The numbers that follow are not calculations or measurements: all are machine-learned estimates of what the specified method would give. Some random noise has been added.

Density functional theory with ML-predicted HSE06 puts the pairing energy (isolated neutral defects minus neutral pair, positive if bound) for Se occupying one O site in the first coordination shell of the Pt_In substitutional defect in bixbyite In2O3 at 0.6 eV.
ML-predicted HSE06 | Bi at a site normally held by O in the first coordination shell of substitutional Ba on the Ti site in SrTiO3 (I4/mcm) | binding energy (drop in energy from two distant neutral defects to one neutral pair) | about 2.8 eV
In the ML-predicted HSE06 description of a single Be atom replacing Hf next to the Re_Hf substitutional defect in polar orthorhombic HfO2, the pair binding energy (energy of the isolated neutral defects minus that of the neutral pair) is 1.9 eV.
With ML-predicted HSE06, the neutral-pair binding energy for a pair of adjacent defects in quartz-type GeO2 comprising the Nb interstitial and the Sb_O substitutional defect is 2.1 eV.
The predicted pair dissociation energy (energy needed to split the neutral pair into isolated neutral defects) for a single Ag atom replacing Si next to an extra S atom between lattice sites in hafnon, HfSiO4, using ML-predicted HSE06, is 4.99 eV.
The ML-predicted HSE06 data give the binding energy (neutral pair relative to its separate neutral parts, positive if bound) for a complex of B at an interstitial site and a single O atom replacing S at nearest-neighbour separation in bulk 2H-MoS2 as 1.5 eV.
For the centre in monolayer WS2 resulting from the capture of an adsorbed Au atom by the S monovacancy, ML-predicted HSE06 gives the pair binding energy (neutral charge states, negative if unbound) as 2.74 eV.
System: an extra Ta atom between lattice sites adjacent to the Ti interstitial in cubic BN; functional: ML-predicted HSE06; neutral-pair binding energy: 3.6 eV.
Modelling the nearest-neighbour pair of interstitial Al and interstitial Na in InGaAs2 with ML-predicted HSE06, one finds that the binding energy (separated minus paired, all defects neutral) is about 0.6 eV.
With exchange and correlation described by ML-predicted HSE06, the neutral-state binding energy for a complex of Br occupying one O site and the F interstitial at nearest-neighbour separation in SnO2 is about 2.3 eV.
The ML-predicted HSE06 number for the defect-defect binding energy of B at a site normally held by Ca immediately neighbouring the N-on-F substitution in CaF2 (remark: all defects neutral) is 5.7 eV.
The ML-predicted HSE06 data give the binding energy (cost of moving the two defects far apart, all species neutral) for Pt occupying one Y site as a nearest neighbour of the Al_i defect in Y2O3 as 4.6 eV.
Within the ML-predicted HSE06 approximation, the neutral-pair binding energy (positive when the pair is more stable than its separate neutral parts) for the first-neighbour pair formed by a single Bi atom replacing O and the Sc interstitial in Y2O3 (Ia-3) takes the value about 4.6 eV.
Next is monolayer MoTe2 containing the Sc-on-Te substitution and Mg at a site normally held by Te as nearest neighbours, where ML-predicted HSE06 puts the pairing energy (isolated neutral defects minus neutral pair, positive if bound) at 0.71 eV.
At the ML-predicted HSE06 level, the binding energy (neutral pair relative to its separate neutral parts, positive if bound) for an extra Nb atom between lattice sites directly beside the Cl_i defect in C (Fd-3m) is 6.17 eV.
In the case of one Zr atom in an interstitial position paired with the W-on-C substitution at nearest-neighbour distance in C (Fd-3m), the neutral complex binding energy from ML-predicted HSE06 is 5.1 eV.
